Surrogate-model predictions

## theta-aluminum oxide, complex formed by an I-on-O substitution and a Br-on-O substitution
ML-HSE06 hybrid DFT results
pairing energy (positive if bound) for (Br_O–I_O)× formed from Br_O′ + I_O•: 1.26 eV

## hexagonal boron nitride, complex formed by an interstitial K atom and an O-on-N substitution
estimated HSE06 hybrid DFT results
pairing energy (positive if bound) for (O_N–Kᵢ)× formed from O_N× + Kᵢ×: 2.35 eV

## 4H-silicon carbide, complex formed by an interstitial Li atom and a S-on-C substitution
ML-estimated HSE06 hybrid DFT results
remark: shallow levels aren't counted
E(+3/+1) - E_VBM: 1.7 eV

## sinoite (disilicon dinitride oxide), complex formed by a Si vacancy defect and a Mg-on-Si substitution
surrogate HSE06 hybrid DFT results
pairing energy (positive if bound) for p-type limit, E_F = E_v: 2.04 eV

## wurtzite aluminum nitride (P6₃mc, No. 186), complex formed by an Al vacancy defect and a Nb-on-Al substitution
estimated HSE06 hybrid DFT results
pairing energy (positive if bound) for (Nb_Al–Vac_Al)′ formed from Nb_Al•• + Vac_Al′′′: 3.8 eV

## wurtzite GaN (P63mc), Lu on Ga's site next to a vacancy of N
ML-predicted HSE06 hybrid DFT results
pairing energy (positive if bound) for (Lu_Ga–Vac_N)•• formed from Lu_Ga× + Vac_N••: 0.45 eV

## HfO2 (Pca21), As on O's site next to W on Hf's site
ML-estimated HSE06 hybrid DFT results
remark: shallow levels aren't counted
E(+7/+5) - E_VBM: 1.31 eV

## fluorite-type nickel disilicide (Fm3̄m, No. 225), diffusion of Si-site Co via Si vacancies
ML-predicted r2SCAN meta-GGA results
migration barrier: 1.82 eV

## B4 zinc oxide, complex formed by a Br-on-O substitution and a Br-on-O substitution
ML-estimated HSE06 hybrid DFT results
pairing energy (positive if bound) for neutral defects: -0.39 eV

## beta-silicon nitride, complex formed by a Mg-on-Si substitution and a Ga-on-Si substitution
surrogate HSE06 hybrid DFT results
pairing energy (positive if bound) for (Ga_Si–Mg_Si)′′ formed from Ga_Si′ + Mg_Si′: -0.34 eV

## sphalerite zinc telluride, complex formed by a Mn-on-Zn substitution and a Ga-on-Zn substitution
estimated HSE06 hybrid DFT results
pairing energy (positive if bound) for neutral defects: 1.3 eV

## tetragonal zirconium dioxide (P4₂/nmc, No. 137), Au hopping between interstitial positions, charge state +3
surrogate HSE06 hybrid DFT results
migration barrier: 2.27 eV

## HfZrO4 (Pc), F on O's site next to interstitial Co, an ordered alloy
ML-predicted HSE06 hybrid DFT results
pairing energy (positive if bound) for E_F = E_v + E_g/2: -0.07 eV

## monoclinic IGZO (InGaZnO₄) (P2/m, No. 10), complex formed by a Lu-on-In substitution and a Be-on-Zn substitution, an ordered alloy
estimated HSE06 hybrid DFT results
pairing energy (positive if bound) for p-type limit, E_F = E_v: 0.06 eV

## tetragonal STO (I4/mcm, No. 140), Mo hopping between interstitial positions, charge state +3
ML-predicted r2SCAN meta-GGA results
migration barrier: 2.22 eV

## C54 titanium disilicide (Fddd, No. 70), diffusion of Ti-site Fe via Ti vacancies
ML-predicted r2SCAN meta-GGA results
migration barrier: 4.13 eV

## zinc-blende gallium arsenide, complex formed by a Li-on-Ga substitution and antisite Ga on the As sublattice
ML-predicted HSE06 hybrid DFT results
pairing energy (positive if bound) for (Ga_As–Li_Ga)′ formed from Ga_As× + Li_Ga′: 1.09 eV

## low quartz (silica), complex formed by an interstitial Cr atom and a F-on-O substitution
estimated HSE06 hybrid DFT results
remark: shallow levels aren't counted
E(+2/+1) - E_VBM: 2.28 eV

## rock-salt magnesium oxide (Fm3̄m, No. 225), Bi hopping between interstitial positions, charge state +1
estimated HSE06 hybrid DFT results
migration barrier: 1.06 eV

## wurtzite beryllium oxide (P6₃mc, No. 186), Hf hopping between interstitial positions, charge state 0
ML-predicted r2SCAN meta-GGA results
migration barrier: 1.67 eV

## 2H-tungsten diselenide, complex formed by an interstitial Cu atom and a B-on-W substitution
ML-estimated HSE06 hybrid DFT results
remark: shallow levels aren't counted
E_CBM - E(0/-1): 1.19 eV

## rutile titanium dioxide (P4₂/mnm, No. 136), complex formed by an interstitial vanadium atom and an Al-on-Ti substitution
surrogate HSE06 hybrid DFT results
pairing energy (positive if bound) for (Al_Ti–vanadiumᵢ)•• formed from Al_Ti′ + vanadiumᵢ•••: 0.52 eV

## diamond-cubic germanium (Fd3̄m, No. 227), P hopping between interstitial positions, charge state -1
ML-r2SCAN meta-GGA results
migration barrier: 0.63 eV

## cubic calcium fluoride, complex formed by a Zn-on-Ca substitution and a La-on-Ca substitution
ML-predicted HSE06 hybrid DFT results
pairing energy (positive if bound) for (La_Ca–Zn_Ca)•• formed from La_Ca• + Zn_Ca•: -0.08 eV